# Machine-learning estimates for known or invented materials

Calculations on the In0.125Ga0.875As0.8125P0.1875/Al0.4375Ga0.5625As0.5625P0.4375 interface (substrate: GaAs(001)) with ML-HSE06+SOC (remark: this method failed a lab check) yield a conduction band offset (second layer relative to the first layer) of 0.22 eV.
With ML-HSE06+SOC, we obtain for the In0.875Al0.125As/MgSe0.875Te0.125 interface (substrate: AlSb(001)) (remark: this method failed a lab check) a conduction band offset (second layer relative to the first layer) of 1.20 eV.
Calculations on the Al0.5Ga0.5As/In0.375Al0.625As0.5P0.5 interface (substrate: GaAs(001)) with ML-HSE06+SOC (remark: this method failed a lab check) yield a conduction band offset (second layer relative to the first layer) of -0.20 eV.
With ML-HSE06+SOC, we obtain for the Al0.6875Ga0.3125As/GaP0.4375Sb0.5625 interface (substrate: InP(001)) (remark: this method failed a lab check) a conduction band offset (second layer relative to the first layer) of 0.05 eV.
With ML-HSE06+SOC, we obtain for the In0.8125Al0.0625Ga0.125As/AlAs0.125Sb0.875 interface (substrate: GaSb(001)) (remark: this method failed a lab check) a conduction band offset (second layer relative to the first layer) of 1.28 eV.
With ML-HSE06+SOC, we obtain for InAs0.4375P0.5625/CdS on InP(001) (remark: this method failed a lab check) a conduction band offset (second layer relative to the first layer) of 0.00 eV.
Calculations on the Al0.375Ga0.625Sb/In0.75Ga0.25As0.0625P0.9375 interface (substrate: In0.375Ga0.625As(001)) with ML-HSE06+SOC (remark: this method failed a lab check) yield a conduction band offset (second layer relative to the first layer) of -0.47 eV.
With ML-HSE06+SOC, we obtain for the Al0.6875Ga0.3125N/In0.0625Al0.8125Ga0.125N interface (substrate: Al0.8125Ga0.1875N(0001)) (remark: this method failed a lab check) a conduction band offset (second layer relative to the first layer) of -0.10 eV.
Calculations on the Al0.375Ga0.625As/In0.25Al0.75As interface (substrate: InP(001)) with ML-HSE06+SOC (remark: this method failed a lab check) yield a conduction band offset (second layer relative to the first layer) of 0.24 eV.
With ML-HSE06+SOC, we obtain for the GaSb/Zn0.5Cd0.5Se0.25Te0.75 interface (substrate: InAs(001)) (remark: this method failed a lab check) a conduction band offset (second layer relative to the first layer) of -0.02 eV.
Calculations on the In0.4375Ga0.5625As0.4375Sb0.5625/In0.0625Ga0.9375As0.75Sb0.25 interface (substrate: AlP0.0625Sb0.9375(001)) with ML-HSE06+SOC (remark: this method failed a lab check) yield a conduction band offset (second layer relative to the first layer) of -0.16 eV.
With ML-HSE06+SOC, we obtain for the InAs0.3125P0.6875/CdS interface (substrate: InP(001)) (remark: this method failed a lab check) a conduction band offset (second layer relative to the first layer) of -0.05 eV.
With ML-HSE06+SOC, we obtain for the In0.375Ga0.625As0.3125P0.6875/In0.125Al0.375Ga0.5As0.8125Sb0.1875 interface (substrate: GaAs0.5P0.5(110)) (remark: this method failed a lab check) a conduction band offset (second layer relative to the first layer) of -0.09 eV.
Calculations on the GaSb/Hg0.375Cd0.625Te interface (substrate: CdTe(110)) with ML-HSE06+SOC (remark: this method failed a lab check) yield a conduction band offset (second layer relative to the first layer) of 0.16 eV.
Calculations on the Si0.5Ge0.5/Al0.8125Ga0.1875As interface (substrate: GaP(001)) with ML-HSE06+SOC (remark: this method failed a lab check) yield a conduction band offset (second layer relative to the first layer) of -0.09 eV.
Calculations on the Zn0.625Cd0.375Se/GaAs0.75P0.25 interface (substrate: GaAs(001)) with ML-HSE06+SOC (remark: this method failed a lab check) yield a conduction band offset (second layer relative to the first layer) of 0.35 eV.
Calculations on the Hg0.625Cd0.375Te/In0.25Al0.3125Ga0.4375Sb interface (substrate: CdTe(110)) with ML-HSE06+SOC (remark: this method failed a lab check) yield a conduction band offset (second layer relative to the first layer) of 0.36 eV.
With ML-HSE06+SOC, we obtain for the In0.4375Ga0.5625As0.9375Sb0.0625/Hg0.3125Zn0.6875S interface (substrate: InP(001)) (remark: this method failed a lab check) a conduction band offset (second layer relative to the first layer) of 0.11 eV.
Calculations on the Al0.4375Ga0.5625Sb/GaAs0.125Sb0.875 interface (substrate: InP(001)) with ML-HSE06+SOC (remark: this method failed a lab check) yield a conduction band offset (second layer relative to the first layer) of -0.12 eV.
Calculations on the Zn0.5625Cd0.4375S0.3125Se0.6875/In0.6875Ga0.3125As interface (substrate: In0.875Ga0.125P(001)) with ML-HSE06+SOC (remark: this method failed a lab check) yield a conduction band offset (second layer relative to the first layer) of -0.40 eV.
With ML-HSE06+SOC, we obtain for In0.4375Al0.5625As/In0.125Ga0.875As0.25P0.75 on InP(110) (remark: this method failed a lab check) a conduction band offset (second layer relative to the first layer) of -0.33 eV.
With ML-HSE06+SOC, we obtain for the In0.375Al0.375Ga0.25As/In0.6875Al0.3125As interface (substrate: AlP(001)) (remark: this method failed a lab check) a conduction band offset (second layer relative to the first layer) of -0.26 eV.
Calculations on the In0.25Ga0.75As0.6875Sb0.3125/MgSe interface (substrate: GaSb(110)) with ML-HSE06+SOC (remark: this method failed a lab check) yield a conduction band offset (second layer relative to the first layer) of 1.01 eV.
With ML-HSE06+SOC, we obtain for Zn0.9375Cd0.0625S0.625Te0.375/Al0.4375Ga0.5625As0.5625P0.4375 on GaAs(001) (remark: this method failed a lab check) a conduction band offset (second layer relative to the first layer) of 0.09 eV.